Estimates for ideal, clean interfaces

Pm-3m RuAl(110) on R-3m PtCoO2(01-12) by ML-r2SCAN+rVV10 => interfacial work of separation 2.98 J/m²
film of ScPt(111) on TbAs(100) by ML-r2SCAN+rVV10 => interfacial work of separation 1.85 J/m²
film of PdGa(111) on La2O2Se(0001) by ML-r2SCAN+rVV10 (remark: this method failed a lab check: work of separation) => interfacial work of separation 1.29 J/m²
film of Rh(111) on TaSi2(0001) by ML-r2SCAN+rVV10 => interfacial work of separation 5.89 J/m²
film of PtSi(100) on MgGeP2(001) by ML-r2SCAN+rVV10 (remark: this method failed a lab check: work of separation) => interfacial work of separation 2.09 J/m²
film of MoP(10-10) on Ca3SiO(100) by ML-r2SCAN+rVV10 (remark: this method failed a lab check: work of separation) => interfacial work of separation 1.74 J/m²
film of Na2S(111) on InS(010) by ML-r2SCAN+rVV10 => interfacial work of separation 0.39 J/m²
Im-3m Na(110) on P6/mmm NbB2(0001) by ML-r2SCAN+rVV10 => interfacial work of separation 1.83 J/m²
film of Mo(100) on SmSF(001) by ML-r2SCAN+rVV10 (remark: this method failed a lab check: work of separation) => interfacial work of separation 2.2 J/m²
film of PrOI(001) on Cu2ZnGeSe4(001) by ML-r2SCAN+rVV10 => interfacial work of separation 0.34 J/m²
film of YAlO3(001) on Ba3SiO5(112) by ML-r2SCAN+rVV10 => interfacial work of separation 0.81 J/m²
Al(111) on SnO(001) (litharge structure) by ML-r2SCAN+rVV10 (remark: this method failed a lab check: a work of adhesion's change between two substrates) => interfacial work of separation 0.54 J/m²